Compound & Symmetry & Theory & Shear modulus μ [GPa] \\
\hline
orthorhombic PdAu2Al6 & Immm & ML-r²SCAN & 42.0 \\